Estimates, from a fitted model

For each compound: ML-estimated specific resistance [μΩ cm]; ML-estimated maximum zone-centre phonon frequency [cm⁻¹]
HfTe is 64 180
Ti4Mn2O is 110 520
cubic CeHfScTaTiC$_5$ (space group Fm-3m, no. 225) is 76 800
CeAl3Ni0.5Pd0.5 is 52 360
GePdPt is 52 260
BaMgC is 150 550
Mn$_3$ZnGe$_{0.98}$Sn$_{0.02}$ is 140 310
CsTa6In3C11 is 71 870
tetragonal PrPt$_2$Ga$_2$C (space group I4/mmm, no. 139) is 110 570
TaGe is 80 290
CeNbSb$_3$ is 120 220
GdAlRh is 76 300
LaB$_2$Co$_3$ is 34 580
Mn2AlSi is 110 400
NaAl$_{0.96}$Tl$_{0.04}$Ge is 900 330
Tl$_4$Pd$_3$ is 28 150
Yb$_3$Al$_4$In$_{13}$ is 32 230
Ca2Cu2Mg is 14 250
InGa$_2$ is 13 170
Cr$_3$Pb is 150 250
WCuPO is 110 580
zirconium monogermanide is 74 260
CrC$_{0.6769}$N$_{0.2901}$ is 80 720
EuCoAsO is 220 450